InAu2Ca6 (space group Immm), (001) surface / an ML model of the study of adsorption in HSE06+D4 (starting from r²SCAN's structures) / ΔE_O* (HSE06+D4) -2.6 eV
AlCu4S2 (space group P-3), (0001) surface / ML-RPBE / ΔE_ads(OH) at the RPBE level 0.4 eV
Ru3Pd3Os2Sn4 (space group P-3m1), (0001) surface / ML-RPBE / adsorption energy of atomic hydrogen at the GGA-RPBE level 0.0 eV
ZnRb3SbSe (space group R3m), (11-20) surface / ML-DFT-r2SCAN / E_ads of CH3 (r2SCAN) 1.2 eV
ReZrSi (space group P-62m), (11-21) surface / ML-RPBE / adsorption energy of atomic nitrogen at the GGA-RPBE level -1.7 eV
Sn6InMo11 (space group Cm), (100) surface / ML-RPBE / ΔE_ads(COOH) at the RPBE level -0.6 eV
Ag7Li (space group Fm-3m), (111) surface / ML-RPBE / adsorption energy of atomic sulfur at the GGA-RPBE level -0.7 eV
Hg2Ta4Tm5S15 (space group R-3m), (0001) surface / an ML model of the study of adsorption in HSE06+D4 (starting from r²SCAN+rVV10's structures) / ΔE_O* (HSE06+D4) 1.8 eV
NaY3Se4 (space group Cmmm), (310) surface / ML-DFT-r2SCAN / energy of oxygen adsorption with the regularized-restored SCAN (r²SCAN) functional -1.0 eV
Zr3N2 (space group R-3c), (01-12) surface / ML-RPBE / adsorption energy of atomic carbon at the GGA-RPBE level 1.6 eV
ZrZnS (space group P4/nmm), (001) surface / ML-RPBE / ΔE_ads(CO) at the RPBE level -0.3 eV
Mo3Si (space group Pm-3n), (100) surface / an ML model of the study of adsorption in HSE06+D4 (starting from r²SCAN's structures) / ΔE_Cl* (HSE06+D4) -2.2 eV
Zr3FeMg2N6 (space group C2/m), (100) surface / ML-DFT-r2SCAN / energy of oxygen adsorption with the regularized-restored SCAN (r²SCAN) functional 0.4 eV
InNi6Si5 (space group P6/mmm), (30-31) surface / an ML model of the study of adsorption in HSE06 (starting from r²SCAN's structures) / OH adsorption energy (HSE06) -0.9 eV
La2Br3Ga (space group P63/mmc), (0001) surface / ML-RPBE / ΔE_ads(CH3) at the RPBE level 1.0 eV
Rh6NiMg4As6 (space group P42/mmc), (102) surface / ML-RPBE / adsorption energy of atomic hydrogen at the GGA-RPBE level -0.4 eV
Au4Pd2Ba3 (space group C2/m), (001) surface / ML-RPBE / adsorption energy of atomic chlorine at the GGA-RPBE level -2.1 eV
CsC7Te (space group R-3), (10-10) surface / an ML model of the study of adsorption in HSE06 (starting from r²SCAN's structures) / adsorption energy E_ads of S at the HSE06 level -0.6 eV
InSrBa (space group Pnma), (011) surface / ML-RPBE / ΔE_ads(NH2) at the RPBE level -0.8 eV
nickel pernitride (NiN2) (space group Pnnm), (100) surface / ML-RPBE / adsorption energy of atomic hydrogen at the GGA-RPBE level 0.1 eV
Cu11Zr7Sb5S23 (space group Pm), (001) surface / an ML model of the study of adsorption in HSE06 (starting from r²SCAN's structures) / adsorption energy E_ads of F at the HSE06 level 0.2 eV
AlLa4Te3 (space group Pm-3m), (211) surface / ML-RPBE / adsorption energy of atomic hydrogen at the GGA-RPBE level -0.4 eV
Ca2SiN2 (space group Cmce), (221) surface / ML-DFT-r2SCAN / E_ads of CO (r2SCAN) -1.4 eV
PtNi2Sb (space group P4/mmm), (103) surface / an ML model of the study of adsorption in HSE06 (starting from r²SCAN+rVV10's structures) / CO adsorption energy (HSE06) -1.7 eV